Surrogate-model predictions

surrogate r2SCAN+rVV10 gives Fm-3m Au(111) on Pnma PtSi(100) a work of separation (WoS) of 2.3 J m-2. surrogate r2SCAN+rVV10 gives the tetragonal MoO2(101)/Pd3Sn(111) interface a work of separation (WoS) of 1.9 J m-2. surrogate r2SCAN+rVV10 predicts that the NdPt2(111)/Bi2Se3(0001) interface (remark: this method failed a lab check: work of separation) has a work of separation (WoS) of 1.9 J m-2. surrogate r2SCAN+rVV10 predicts that the BaMoO3(100)/Li2O(111) interface (remark: this method failed a lab check: work of separation) has a work of separation (WoS) of 1.5 J m-2.